These calculated values have been blurred a little, so none is exact

- baddeleyite (ZrO2), Sc–Si complex (ScZr–SiZr): approximate hybrid DFT (HSE06) (0/1-) charge transition level above the VBM 1.42 eV
- HfZrO4 (space group Pc), Ga on Hf's site next to Ta on Hf's site, an ordered alloy: approximate hybrid DFT (HSE06) (1-/2-) charge transition level above the VBM 5.28 eV
- 4H-SiC, Sc–C complex (Sc(Si)–C(i)): approximate hybrid DFT (HSE06) (0/1-) charge transition level above the VBM 2.34 eV
- beta-Si3N4 (space group P63/m), B on Si's site next to Ti on Si's site: approximate hybrid DFT (HSE06) (0/1-) charge transition level above the VBM 0.8 eV
- MgO (space group Fm-3m), Al–N complex (AlMg–NO): approximate hybrid DFT (HSE06) (1+/0) charge transition level above the VBM 2.17 eV
- HfSiO4 (space group I41/amd), B on Si's site: approximate hybrid DFT (HSE06) (0/1-) charge transition level above the VBM 1.21 eV
- α-quartz GeO2 (space group P3121), P on Ge's site next to P on Ge's site: approximate hybrid DFT (HSE06) (remark: the host may rearrange around P_Ge–P_Ge(0)) (2+/0) charge transition level above the VBM 3.99 eV
- hexagonal GaN, Mg–Sc complex (MgGa–ScGa): approximate hybrid DFT (HSE06) (0/1-) charge transition level above the VBM 0.17 eV
- cubic Y2O3, Hf–Si complex (HfY–SiY): approximate hybrid DFT (HSE06) (3+/2+) charge transition level above the VBM 0.59 eV
- m-HfO2, S–S complex (SO–SO): approximate hybrid DFT (HSE06) (remark: the host may rearrange around S_O–S_O(+8); S_O–S_O(+8) may not be converged; S_O–S_O(+6) may not be converged; the host may rearrange around S_O–S_O(+6); a level of S_O–S_O may be missing) (8+/6+) charge transition level above the VBM 0.78 eV
- alpha-quartz SiO2, N–S complex (NO–SO): approximate hybrid DFT (HSE06) (0/1-) charge transition level above the VBM 4.08 eV
- diamond cubic Si (space group Fd-3m), C on Si's site next to a vacancy of Si: approximate hybrid DFT (HSE06) (1+/0) charge transition level above the VBM 0.39 eV